Formula	Symmetry	System	Functional	Remark	Result
Zr₄TiAlSi₂N	C2/m, no. 12	-	ML-r²SCAN	-	rigidity modulus 98 GPa
non-crystalline (SiO₂)₀.₈₄₄(Al₂O₃)₀.₁₅₆	-	-	ML-HSE06	a learned potential made the glass	estimated electronic band gap taking tail states into account 6.0 eV
(101̄1)-oriented MnZn₃InSn₃ surface	P6̄m2, no. 187	-	ML-r²SCAN	-	vacuum work function 4.3 eV
Lu₂Ta₂O₇	P4₂/mmc, no. 131	neutral oxygen vacancy, O-rich	ML-r²SCAN	-	formation energy E_f 6.0 eV